Rough figures, taken from calculations and perturbed at random.

The migration energy (Em) for three-dimensional transport for interstitial Zr diffusion in tetragonal SrTiO3 (net charge +4), according to approximate r2SCAN meta-GGA, is 2.43 eV.
The entry for interstitial Co diffusion in polar orthorhombic HfO2 (net charge 0, unpaired electrons: 1) records the approximate r2SCAN meta-GGA migration energy along [0 0 1] as about 1.0 eV.
The approximate r2SCAN meta-GGA functional places the migration energy along [0 0 1] for Zr migration by the interstitial mechanism in TiO2 (P42/mnm, rutile, charge +4) (remark: In r2SCAN a form with the displaced host atom further from the guest, or the host further rearranged, lies up to 0.5 eV below the lowest compact form) at 1.8 eV.
The migration energy (Em) for three-dimensional transport obtained with approximate r2SCAN meta-GGA for vacancy-mediated Nb diffusion on the Ni sublattice in fcc Ni is about 1.42 eV.
The approximate r2SCAN meta-GGA value of the migration energy (Em) for three-dimensional transport for vacancy-mediated Be diffusion on the Mg sublattice in rock-salt MgO (doubly negative) is about 1.87 eV.
Checked the approximate HSE06 hybrid DFT migration energy (Em) for three-dimensional transport for vacancy-mediated Si diffusion on the Ga sublattice in zinc-blende GaSb (doubly negative) and got about 2.2 eV.
With approximate HSE06 hybrid DFT, the migration energy (Em) for three-dimensional transport for vacancy-mediated Bi diffusion on the Ge sublattice in diamond-cubic Ge (doubly negative, unpaired electrons: 1) (remark: At the lowest form or the saddle a carrier is only weakly bound, and spreads over much of the supercell; The program warned of excitonic_instability at the lowest form or on the highest hop, so an electronic state may not be the lowest) is about 1.4 eV.
The Em in the (0 0 1) plane obtained with approximate HSE06 hybrid DFT for interstitial Ar diffusion in wurtzite GaN (net charge 0) is about 0.95 eV.
For the migration energy (Em) for three-dimensional transport for interstitial Pd diffusion in zinc-blende BAs (net charge 0), the approximate r2SCAN meta-GGA value is about 0.99 eV.
Within approximate HSE06 hybrid DFT, the Em in the (0 0 1) plane for Mo migration by the interstitial mechanism in InGaAs2 (P-4m2, ordered zinc-blende, charge +2, unpaired electrons: 2) (remark: The search reached its limit of time before it had tried every likely hop, so a lower path is likelier than usual; If the spin changes on the way, to 4 unpaired electrons, the barrier in r2SCAN could be as low as 0.62 eV; If the spin changes on the way, to 4 unpaired electrons, the barrier in HSE06 could be as low as 0.62 eV) comes to about 1.19 eV.
